Machine-learning estimates, not calculations

Nb5B6(010)/Nb3Pt(100) / ML-estimated r2SCAN+rVV10 / W_sep 4.75 J m-2
Pd2Si(0001)/Tm2O2S(0001) / ML-estimated r2SCAN+rVV10 (remark: this method failed a lab check: work of separation) / W_sep 1.66 J m-2
FeNi(100)/BeF2(10-10) / ML-estimated r2SCAN+rVV10 (remark: this method failed a lab check: work of separation) / W_sep 0.78 J m-2
HoHg(110)/Si(100) / ML-estimated r2SCAN+rVV10 (remark: this method failed a lab check: work of separation) / W_sep 2.35 J m-2
hexagonal NbN(10-12)/AgScO2(11-20) / ML-estimated r2SCAN+rVV10 (remark: this method failed a lab check: work of separation) / W_sep 2.77 J m-2
P212121 BeO2H2(011) on I4/mcm SrS2(001) / ML-estimated r2SCAN+rVV10 / W_sep 0.56 J m-2
Nb(110)/ilmenite-type ZnTiO3(10−14) interface / ML-estimated r2SCAN+rVV10 (remark: this method failed a lab check: a work of adhesion's change between two substrates) / W_sep 2.7 J m-2
RuSi(100)/Ag2BaGeS4(001) / ML-estimated r2SCAN+rVV10 / W_sep 1.32 J m-2
AuSn(10-11)/Nb3B2(110) / ML-estimated r2SCAN+rVV10 / W_sep 3.09 J m-2
Im-3m V(100) on Fm-3m HfC(100) / ML-estimated r2SCAN+rVV10 / W_sep 3.45 J m-2
NbPd3(001)/Cu3NbSe4(100) / ML-estimated r2SCAN+rVV10 (remark: this method failed a lab check: work of separation) / W_sep 1.94 J m-2
Cr(110)/Sr2PdO3(001) / ML-estimated r2SCAN+rVV10 (remark: this method failed a lab check: work of separation) / W_sep 1.87 J m-2